Learned estimates of DFT results for real and hypothetical materials:

We ran an ML model of a learned potential on a-(La2O3)0.274(SiO2)0.519(Al2O3)0.207 and found that its mass density ρ_m is 4.15 g/cm3. We ran ML-r²SCAN on GeSi6(BH4)4F24 (C2) and found that its estimated energy band gap is 6.59 eV.